Surrogate-model predictions

With surrogate r2SCAN+rVV10, we obtain for I41md NbP(001) on R-3m CdCl2(0001) (remark: this method failed a lab check: work of separation) a work of separation of 1.65 J/m².
Calculations on a HoAs(100)/NbP(001) junction with surrogate r2SCAN+rVV10 yield a work of separation of 2.49 J/m².
Calculations on a TiAl3(001)/Sb2S3(100) junction with surrogate r2SCAN+rVV10 (remark: this method failed a lab check: work of separation) yield a work of separation of 2.02 J/m².
With surrogate r2SCAN+rVV10, we obtain for a LaGa2(10-12)/LaRu2(100) junction a work of separation of 2.61 J/m².
With surrogate r2SCAN+rVV10, we obtain for a ScNiBi(110)/AgGaTe2(110) junction a work of separation of 1.62 J/m².
With surrogate r2SCAN+rVV10, we obtain for an YRh2(110)/YAlO3(001) junction (remark: this method failed a lab check: work of separation) a work of separation of 1.85 J/m².
With surrogate r2SCAN+rVV10, we obtain for P63/mmc Nb2GaC(0001) on P42/nmc ZrO2(101) (remark: this method failed a lab check: work of separation) a work of separation of 2.17 J/m².
Calculations on an YAg(110)/ThNi2(10-11) junction with surrogate r2SCAN+rVV10 yield a work of separation of 2.57 J/m².